Rough figures, taken from calculations and perturbed at random

Calculations on Cu(i) in the +1 charge state in HfO2 (polar orthorhombic) with approximate r2SCAN yield a migration barrier (along [0 0 1]) of 1.18 eV.
Calculations on a complex of an Y_Al substitution and a nitrogen interstitial in wurtzite AlN with approximate HSE06 yield a binding energy of the pair in charge state -1 of 0.44 eV.
With approximate HSE06, we obtain for the nearest-neighbour pair of the F-on-C substitution and substitutional Sc on the Si site in 4H-SiC a 0/-1 charge-state transition energy above the VBM of 2.74 eV.
Calculations on Ca hopping via vacancies in BN in F-43m (zinc-blende, on B's site, paired with a vacancy of B, charge -4) with approximate r2SCAN yield a diffusion barrier (in all three dimensions) of 4.5 eV.
With approximate HSE06, we obtain for a complex of aluminum in place of one gallium atom and an extra, interstitial gallium atom in wurtzite GaN (remark: Al_Ga–Ga_i(+3) has rearranged away from the named sites) a complex binding energy for total charge +3 of 0.4 eV.
With approximate HSE06, we obtain for substitutional B on the Si sublattice beside B replacing a Si atom in α-quartz SiO2 a -1/-2 transition level relative to the CBM (downward) of 3.53 eV.
With approximate HSE06, we obtain for La at a site normally held by Zr and C substituting for O side by side in HfZrO4 in Pc (an ordered alloy) a thermodynamic -1/-3 level above the valence band of 3.66 eV.
Calculations on the first-neighbour pair formed by a single C atom replacing Al and the Mg_Al substitutional defect in sapphire (Al2O3) with approximate HSE06 yield a binding energy (positive if they attract) (C_Al(0) + Mg_Al(-1) → C_Al–Mg_Al(-1)) of 0.24 eV.
With approximate HSE06, we obtain for a complex of zirconium substituting for lanthanum and an oxygen vacancy in A-type La2O3 an energy of the +2/+1 transition below the conduction band bottom of 1.16 eV.
Calculations on substitutional Si on the B site with the Si_B substitutional defect as its nearest neighbour in zinc-blende BAs with approximate HSE06 yield a binding energy (positive if they attract) (Fermi level at the valence band's top) of -0.37 eV.
With approximate HSE06, we obtain for Mg on Cu's site next to N on O's site in Cu2O in Pn-3m (remark: Mg_Cu–N_O(0) has rearranged away from the named sites) a E_B (neutral) of 2.48 eV.
Calculations on the F_O-Sc_Mg complex in rock-salt MgO with approximate HSE06 yield a +2/+1 level, VBM-referenced of 5.65 eV.
With approximate HSE06, we obtain for Ge on the Si site paired with Pt in place of one Si atom in silicon a (0/-1) level measured from the valence band maximum of 1.04 eV.
Calculations on a chlorine atom occupying an oxygen site next to tin substituting for gallium in β-Ga2O3 with approximate HSE06 yield a binding energy with the Fermi level at mid-gap of -0.89 eV.
Calculations on P on the C site beside N replacing a C atom in C in Fd-3m with approximate HSE06 yield a binding energy for N_C(+1) + P_C(+1) → N_C–P_C(+2) of -0.79 eV.
With approximate HSE06, we obtain for the first-neighbour pair formed by C on the O sublattice and the W_In substitutional defect in bixbyite In2O3 in Ia-3 (remark: C_O–W_In(+5) has rearranged away from the named sites; the host may rearrange around C_O–W_In(+5); C_O–W_In(+5) may not be converged; a level of C_O–W_In may be missing) a binding energy (positive if they attract) (C_O(+2) + W_In(+3) → C_O–W_In(+5)) of -1.39 eV.
Calculations on substitutional N on the O site and a vacant O site on neighbouring sites in cubic Y2O3 in Ia-3 with approximate HSE06 yield a +1/0 level below the conduction band minimum of 2.35 eV.
With approximate HSE06, we obtain for F in place of one O atom paired with a Mg atom occupying a Ti site in rutile TiO2 in P42/mnm (remark: sensitive to the host's soft mode) a E_B (neutral) of 3.01 eV.
Calculations on a nearest-neighbor pair of substitutional B on the Si sublattice and an Al atom occupying a Si site in HfSiO4 in I41/amd with approximate HSE06 (remark: Al_Si–B_Si can rearrange into a lower defect) yield a binding energy (positive if they attract) (between neutral defects) of 0.51 eV.